CdCuTlSiSe4 (I-4, No. 82) | ML-r2SCAN meta-GGA | electronic dielectric constant: 8